Estimates from a network trained on simulations for known or invented materials (not calculations)

According to ML-r2SCAN+rVV10, cubic CaS(100) grown on hexagonal La(0001) (remark: this method failed a lab check) has an interfacial work of separation of 1.05 J/m².
According to ML-r2SCAN, Cu₅Au₂Mg [I4/mmm] has an E_f of -0.10 eV per atom.